Estimates, from a fitted model

For each compound: ML-estimated Debye temperature θ_D [K]; ML-estimated thermal conductivity [W/(m K)]; ML-estimated volume per atom [Å³]
Li0.88Nb3O0.7N3.3: 460, 15.3, 10.76
In6Ni3Pd2S16: 270, 2.08, 19.70
Rb3InS3: 170, 0.87, 32.8
SrAs1.8Cu2Sb0.2: 240, 12.6, 19.32
Ba2CuTe0.4W0.6O6: 350, 1.87, 13.63
Nb4SiPd: 380, 13.0, 16.54
La6MgO15: 390, 2.27, 14.57
Rh0.9Ru0.1: 460, 95, 13.76
NaIr (I41/acd): 230, 32.1, 18.48
EuOs2Si2: 280, 15.0, 17.39
Tm2Pt3Ta: 240, 9.7, 18.69
BiAsPd: 210, 14.2, 21.2
Mn2SnPd: 240, 8.6, 16.24
Au2Ir2O7: 300, 12.2, 12.03
Ca3H14S3N2O16: 390, 1.07, 9.79
BiNaS: 170, 5.3, 26.7